Machine-learning estimates, not calculations

ML-predicted HSE06 gives the I–Cl complex (I_C–Cl_i) in 3C-silicon carbide an association energy (neutral defects, > 0 is attractive) of 1.43 eV.